Estimates for ideal, clean interfaces

Q: What does surrogate r2SCAN+rVV10 give for AgCd2GaS4(010) (Pmn21) covered by Nb21S8(100) (I4/m) (remark: this method failed a lab check: work of separation)?
A: The work of separation (WoS) is 1.94 J m⁻².

Q: What does surrogate r2SCAN+rVV10 give for Te(10-10) (P3121) covered by Mo(100) (Im-3m) (remark: this method failed a lab check: work of separation)?
A: The work of separation (WoS) is 3.3 J m⁻².

Task: estimate the surrogate r2SCAN+rVV10 result for Ti(10-11) (P63/mmc) covered by Lu(10-10) (P63/mmc).
Answer: work of separation (WoS) 3.29 J m⁻²

Q: What does surrogate r2SCAN+rVV10 give for ErMg(111) (Pm-3m) covered by Ta2C(0001) (P-3m1)?
A: The work of separation (WoS) is 3.36 J m⁻².